Rough figures, taken from calculations and perturbed at random

* baddeleyite-type HfO2, Nb on the Hf sublattice in the first coordination shell of Sr on the Hf sublattice: approximate HSE06 (remark: the host may rearrange around Nb_Hf–Sr_Hf(+2); a lower state of Nb_Hf–Sr_Hf(+2) may be missing; the host may rearrange around Sr_Hf(+1)) pair binding energy at total charge +2 -0.24 eV
* 3C-SiC, N_C with a neighbouring V_C in charge state +1: approximate HSE06 rate-limiting migration barrier (in all three dimensions) 3.98 eV
* HfZrO4 [Pc], Sr on Hf's site next to Y on Zr's site, an ordered alloy: approximate HSE06 binding energy evaluated at the conduction band's bottom -0.14 eV
* diamond cubic Si [Fd-3m], N_Si-Sn_Si complex: approximate HSE06 complex binding energy with E_F at the conduction band's bottom 0.49 eV
* hexagonal La2O3 [P-3m1], N on O's site next to a vacancy of O: approximate HSE06 (remark: a level of N_O–v_O may be missing) position of the +2/+1 level above the VBM 2.04 eV